Machine-learning estimates, not calculations

Formula	Case	Method	Result
ferroelectric orthorhombic HfO2	B on Hf's site next to In on Hf's site	ML-HSE06	E_B (neutral) 1.09 eV
SiC	vacancy-assisted Cd on Si sites (with V_Si) in charge state +2, 3C	ML-r2SCAN	kinetic barrier to long-range diffusion 4.93 eV